Estimates, from a fitted model

For each compound: ML-estimated shear modulus [GPa]; ML-estimated polycrystalline bulk modulus [GPa]; ML-estimated highest zone-center phonon frequency [cm⁻¹]; ML-estimated atomic volume [Å³]; ML-estimated Debye temperature θ_D [K]
Nd2CaAl2O7: 107, 171, 747, 11.37, 598
monoclinic Al₂O₇SiSr₂ [P2₁, no. 4]: 53, 105, 1014, 13.49, 531
Ca₁.₉₆Mg₀.₀₄CoAg₂S₂O₂: 35.6, 73, 538, 15.99, 267
orthorhombic Cu₂Ga₀.₁₆Ge₀.₈₄Se₃ [Imm2, no. 44]: 22.3, 49.3, 290, 21.7, 245
CoZn₅: 52, 111, 279, 13.78, 346
Ti₂K₀.₀₆C₀.₉₄S: 120, 181, 597, 12.78, 728
Ni₆Sn₅: 56, 131, 272, 16.04, 320
I₁₁LaSn: 5.2, 9.8, 199, 45.7, 101